Machine-learned estimates follow: all values approximate what the named method would give, and none is a calculation or measurement. Some random noise has been added.

Surrogate r2SCAN predicts the energy of segregation (dopant at the optimal interface site minus dopant in the semiconductor) for one Be atom in place of a host Si atom where Re (hcp) meets Si(111) (remark: an idealized interface) to be -2.0 eV.
Here the segregation energy per atom (most stable interface position minus a position inside the semiconductor) for an extra Ta atom between lattice sites where Zr meets Si(111) (remark: an idealized interface) is given by surrogate r2SCAN as -2.6 eV.
Surrogate r2SCAN | an extra Hf atom between lattice sites where In meets Si(110) (remark: an idealized interface) | interfacial segregation energy (energy at the preferred interface site, taking the semiconductor interior as zero) | about -2.1 eV
Note that the surrogate r2SCAN segregation energy (final minus initial energy as the dopant leaves the semiconductor interior for the best interface site) for the Zr5Si3/Ge(110) interface with one F atom in an interstitial position (remark: an idealized interface) is about -1.99 eV.
The surrogate r2SCAN data give the energy of segregation (dopant at the optimal interface site minus dopant in the semiconductor) for an interface between HfGe2 and Si(110) containing one Nb atom in an interstitial position (remark: an idealized interface) as -2.1 eV.
Surrogate r2SCAN predicts the interfacial segregation energy for a single Ag interstitial at the plane of contact between Cd and Si(110) (remark: an idealized interface) to be about -1.97 eV.
Density functional theory with surrogate r2SCAN puts the segregation energy (best interface site versus semiconductor bulk, negative values favour pile-up) for the Co_i defect where Zr2Cu (relaxed from COD 1524981) meets Si(001) (remark: an idealized interface) at -2.52 eV.
